Estimated by a model fitted to DFT

[ML-predicted HSE06 hybrid DFT] beta-gallium oxide (C2/m, #12), sodium in an interstitial position next to hydrogen in an interstitial position (Naᵢ–Hᵢ): Eb (neutral defects, positive means attraction) = 0.01 eV
[surrogate HSE06 hybrid DFT] alpha-quartz silica (P3₂21, #154), hydrogen in an interstitial position next to strontium substituting for silicon (Hᵢ–Sr_Si) (remark: shallow levels aren't counted): transition level ε(0/-) measured from the VBM = 2.25 eV
[surrogate HSE06 hybrid DFT] orthorhombic Si₂N₂O (disilicon dinitride oxide) (Cmc2₁, #36), iron in an interstitial position next to boron substituting for silicon (Feᵢ–B_Si) (remark: shallow levels aren't counted): transition level ε(0/-) measured from the VBM = 4.59 eV
[ML-estimated HSE06 hybrid DFT] 4H-silicon carbide, chlorine substituting for carbon next to gold substituting for silicon (Cl_C–Au_Si) (remark: shallow levels aren't counted): transition level ε(-/2-) measured from the VBM = 3.01 eV
[estimated r2SCAN meta-GGA] cubic Si (silicon) (Fd-3m, #227), V_Si-mediated Y_Si diffusion, diamond-cubic, q=-1: migration barrier = 2.5 eV
[ML-predicted HSE06 hybrid DFT] orthorhombic HfO₂ (hafnium oxide) (Pca2₁, #29), beryllium in an interstitial position next to an oxygen-site vacancy (Beᵢ–V_O) (remark: shallow levels aren't counted): transition level ε(-/2-) measured from the VBM = 5.24 eV
[estimated HSE06 hybrid DFT] diamond-cubic Ge (Fd-3m), Sn on Ge's site next to interstitial vanadium (V, which isn't a vacancy) (remark: shallow levels aren't counted): transition level ε(2+/+) measured from the VBM = 0.25 eV
[ML-estimated HSE06 hybrid DFT] MgO (Fm-3m), Cl on O's site next to La on Mg's site: Eb (neutral defects, positive means attraction) = -0.07 eV